{"compound": "Ti3V2Ge3", "space_group": "Immm", "method": "ML-r2SCAN", "cohesive energy (E_coh) [eV/atom]": 4.9}
{"compound": "Y3Bi4I9", "space_group": "R3m", "method": "ML-r2SCAN+rVV10", "cohesive energy (E_coh) [eV/atom]": 3.3}
{"compound": "Rb2PbZn", "space_group": "Fmm2", "method": "ML-r2SCAN+rVV10", "cohesive energy (E_coh) [eV/atom]": 1.8}
{"compound": "ZnV2Au", "space_group": "Ama2", "method": "ML-r2SCAN", "cohesive energy (E_coh) [eV/atom]": 3.7}